# Machine-learning estimates for possibly hypothetical materials (not first-principles results)

With ML-r2SCAN+rVV10 with HSE06 band edges, we obtain for orthorhombic IrGe (011)/cubic LuNiSb (110) (remark: this method failed a lab check) an electron barrier of 0.3 eV.
With ML-r2SCAN+rVV10 with HSE06 band edges, we obtain for C2/m NbSb2(20-1) on P42/ncm AuI(001) (remark: this method failed a lab check) an electron barrier of 1.6 eV.
Calculations on cubic Fe4N (110)/zircon-type NbBO4 (110) with ML-r2SCAN+rVV10 with HSE06 band edges (remark: this method failed a lab check) yield an electron barrier of 0.6 eV.
Calculations on cubic HoTe (100)/tetragonal SmSF (001) with ML-r2SCAN+rVV10 with HSE06 band edges (remark: this method failed a lab check; 4f levels left out) yield an electron barrier of -0.4 eV.
With ML-r2SCAN+rVV10 with HSE06 band edges, we obtain for hexagonal BaAg5 (11-21)/cubic AlSb (110) (remark: this method failed a lab check) an electron barrier of 1.0 eV.
Calculations on Fm-3m Ag(111) on Pm-3m SrTiO3(100) with ML-r2SCAN+rVV10 with HSE06 band edges (remark: this method failed a lab check) yield an electron barrier of 0.2 eV.
Calculations on cubic MgAu (110)/cubic RuSi (100) with ML-r2SCAN+rVV10 with HSE06 band edges (remark: this method failed a lab check) yield an electron barrier of 0.4 eV.
With ML-r2SCAN+rVV10 with HSE06 band edges, we obtain for hexagonal Ta2AlC (0001)/half-Heusler TaRuSb (110) (remark: this method failed a lab check) an electron barrier of 0.5 eV.